Calculated results with some random noise added

compound; symmetry; system; method; remark; result
zinc-blende GaAs; F-43m; copper replacing a gallium atom; approximate HSE06; -; transition level above valence band (0/-1) 0.82 eV
α-Al2O3; R-3c; Mg-on-Al substitution and Mg substituting for Al on neighbouring sites; approximate HSE06; the host may rearrange around Mg_Al–Mg_Al(+2); +2/+1 level relative to the VBM 0.09 eV
wurtzite GaN; -; 1NN complex of B on the Ga sublattice with a single Ga vacancy; approximate HSE06; B_Ga–v_Ga can rearrange into a lower defect; E(-1/-2) − E_VBM 2.23 eV
Hf0.5Zr0.5O2 in hafnia's polar orthorhombic form, with Hf and Zr in alternate (001) planes; -; La on Zr's site next to interstitial H; approximate HSE06; the host may rearrange around La_Zr–H_i(+2); thermodynamic +2/+1 level above the valence band 0.91 eV
monoclinic HfO2; P21/c; single Ti atom replacing Hf and a single Hf vacancy on neighbouring sites; approximate HSE06; "the host may rearrange around Ti_Hf–v_Hf(-2); Ti_Hf–v_Hf(-4) may not be converged; Ti_Hf–v_Hf can rearrange into a lower defect"; -2/-4 thermodynamic level (from VBM) 2.37 eV
silicon; -; Ag replacing a Si atom; approximate HSE06; -; 0/-1 charge-state transition energy above the VBM 0.86 eV
hafnon, HfSiO4; -; interstitial H next to interstitial H; approximate HSE06; -; +2/0 level, VBM-referenced 4.07 eV
wurtzite AlN; P63mc; calcium replacing an aluminum atom paired with germanium on the aluminum site; approximate HSE06; -; thermodynamic +2/+1 level above the valence band -0.01 eV